Wherever a method is named below, the value is a machine-learned estimate of what it would give, not a calculation or measurement. Some random noise has been added.

Q: What is the ML-predicted r2SCAN work of separation (relaxed, with the impurity staying on whichever surface gives the lower energy) for Sn(100) on PdCoO$_2$(01$\bar{1}$2) with an amount of boron equivalent to 1/3 ML trapped beneath the film (remark: not checked against measurements)? A: about 0.93 J m⁻².
In the case of the Pt(111)/O-terminated PtCoO$_2$(0001) boundary decorated with a sheet density of 2.1e14 chlorine atoms per cm² (remark: not checked against measurements), the interfacial work of separation (both surfaces relaxed, impurity retained by the one that binds it more strongly) from ML-predicted r2SCAN is 0.48 J m⁻².
With ML-predicted r2SCAN, the film-substrate work of separation (including relaxation, with the impurity remaining on the surface where it is more stable) for the Re(0001)-on-YVO$_4$(100) interface carrying 6.7e14 carbon atoms per square centimetre (remark: not checked against measurements) is about 0.41 J m⁻².
Evaluating the work of adhesion (energy per area to part the interface into relaxed surfaces, leaving the impurity where the energy is lower) for the Ta(110)/C54-type TiSi$_2$(010) interface with an amount of chromium equivalent to 1 ML (remark: not checked against measurements) with ML-predicted r2SCAN gives 4.18 J m⁻².
Q: What is the ML-predicted r2SCAN work of separation for the Bi(0001)/La$_2$O$_3$(0001) interface with 10.0 chlorine atoms per square nanometre (remark: not checked against measurements)? A: about 0.5 J m⁻².
For Y(0001) in contact with Ta$_2$C(01$\bar{1}$1) across an interface containing chlorine at 4.3 atoms per nm² (remark: not checked against measurements), the relaxed adhesion energy (work per area to split the interface, minimized over which surface keeps the impurity) expected from ML-predicted r2SCAN is about 2.10 J m⁻².
The ML-predicted r2SCAN+rVV10 value of the work of separation (relaxed, with the impurity staying on whichever surface gives the lower energy) for Re(0001) on Ta-terminated Ta$_2$B(001) with sulfur at 1/3 monolayer coverage between them (remark: this method has passed no lab check, and failed one on pairs that react) is 2.64 J m⁻².
[ML-predicted r2SCAN] The work of separation after relaxation for Ag(111) on PdCoO$_2$(01$\bar{1}$2) with sulfur at a dose of 4.6e14 cm^-2 between them (remark: not checked against measurements) is 0.9 J m⁻².
In the case of a layer of Pb(111) on a substrate of Nb-terminated NbB$_2$(0001) with 5.3 chlorine atoms per square nanometre sandwiched between them (remark: not checked against measurements), the relaxed adhesion energy (work per area to split the interface, minimized over which surface keeps the impurity) from ML-predicted r2SCAN is about 0.5 J m⁻².
Method: ML-predicted r2SCAN; property: relaxed film-substrate work of separation; structure: NiAl(110) on Ta$_2$C(01$\bar{1}$1) with 13.6 atoms of fluorine per square nanometre between them (remark: not checked against measurements); value: about 0.42 J m⁻².
When the Cr(110)/TiB(101) interface with 0.42 ML of carbon (remark: not checked against measurements) is treated with ML-predicted r2SCAN, the relaxed separation energy per unit area is about 4.26 J m⁻².
The ML-predicted r2SCAN interfacial work of separation for the Fe(110)-on-Al-terminated LiAlO$_2$(101) interface carrying nitrogen impurities at 7.2e14 cm⁻² (remark: not checked against measurements) is 1.1 J m⁻².
We report the ML-predicted r2SCAN+rVV10 work of separation (relaxed, with the impurity staying on whichever surface gives the lower energy) for an interface holding 3.5e14 atoms/cm² of nitrogen between W(110) and HfC(001) (remark: this method has passed no lab check, and failed one on pairs that react) as 3.24 J m⁻².
